Every entry in this file is a machine-learned estimate of what the listed functional would return, not a calculated or measured result. Some random noise has been added.

Note on the Ru interstitial at an interface site in the PdCu3/Si(110) stack (remark: an idealized interface): solute segregation energy (energy with the dopant at its preferred interface site less that with it in the semiconductor) with ML-estimated r2SCAN is -2.01 eV.
For the complex formed when interstitial Ni joins a monovacancy with four Si substituted in its first shell in Ge (remark: all defects neutral), we find the ML-estimated HSE06 stepwise interstitial binding energy to be 4.1 eV.
Method: ML-estimated HSE06; property: pair dissociation energy (energy needed to split the neutral pair into isolated neutral defects); structure: substitutional H directly beside the Cu_i defect in C (Fd-3m); value: 10.67 eV.
The ML-estimated r2SCAN value of the relaxed work of separation (impurity left on the energetically preferred surface) for the Fe(110)/HfC(001) (rock salt structure) boundary decorated with 4.0 H atoms per square nanometre (remark: not checked against measurements) is 2.8 J/m².
Our ML-estimated r2SCAN estimate of the interface segregation energy for an interstitial Pd atom at the junction of Eu and Si(001) (remark: an idealized interface) is -7.05 eV.
The ML-estimated HSE06 functional places the complex binding energy (sum of the two neutral formation energies minus that of the neutral pair) for Hf at an interstitial site next to a substitutional In atom in Si at about 1.8 eV.
This section concerns the vacancy-centred C2P2V cluster in Si (Fd-3m), whose total binding energy (fully separated minus clustered, neutral charge states throughout) in ML-estimated HSE06 is about 4.6 eV.
Density functional theory with ML-estimated r2SCAN puts the relaxed separation energy per unit area for the Al3Sc(111)/anti-CdI2-type Ta2C(0001) stack with an amount of N equivalent to 0.25 ML between the layers (remark: not checked against measurements) at 3.1 J/m2.
